formula; space group; case; method; remark; result
(100)-oriented BaSr(CO3)2 surface; P-1; from the bulk band edges; ML-HSE06 hybrid DFT; -; ionization potential (IP) 6.95 eV
SnO2; C2/c; (310) surface, from the bulk band edges; ML-r2SCAN meta-GGA; -; ionization potential (IP) 8.33 eV
Mg4Ti5SiO16; Cm; -; ML-r2SCAN meta-GGA; -; bulk elastic modulus 156 GPa
K2Li2NpS4; C2/m; -; ML-r2SCAN meta-GGA; -; conduction-band effective mass 8.7 m_e
Ni2MnTe2; F-43m; -; ML-r2SCAN meta-GGA; without LO-TO splitting; maximum zone-center phonon frequency (no LO-TO splitting) 213 cm-1
LiNbO3; R3c; -; ML-r2SCAN meta-GGA; -; static k value 34.6
(100)-oriented MgAg3 surface; I4/mmm; -; ML-r2SCAN meta-GGA; -; vacuum work function 4.13 eV
GeSiS4; I-4; Sb at the Ge position, at the allowed chemical potentials that minimize its formation energy; ML-r²SCAN with HSE06 band edges; further charges may be stable; midgap formation energy 1.15 eV
melt-quenched amorphous Co36B20N44; -; -; ML-r2SCAN meta-GGA; a learned potential made the glass; mass density 5.26 g/cm³
Ca3SnS; Pm-3m; S-on-Sn antisite defect; ML-DD-RSH-CAM; further charges may be stable; (+/0) thermodynamic transition level above the valence band edge 0.22 eV
(11-1)-oriented Ba2LuAg5S6 surface; C2/m; -; ML-r²SCAN+rVV10; -; γ_surf 0.67 J m-2
Fe4CoB3; Fmm2; (010) surface; ML-r2SCAN meta-GGA; -; r²SCAN adsorption energy of H -0.56 eV
(100)-oriented CoNi3Te8Ir surface; Pnma; -; ML-r2SCAN meta-GGA; -; r²SCAN adsorption energy of S 0.00 eV
VTiRu2; P4/mmm; -; ML-r2SCAN meta-GGA; -; bulk elastic modulus 248 GPa
BeBiAs2Se6; P21/c; -; ML-r²SCAN+rVV10; -; estimated band gap 1.12 eV
Zn4PS2Br; Pc; -; ML-r²SCAN+rVV10; -; bulk elastic modulus 60 GPa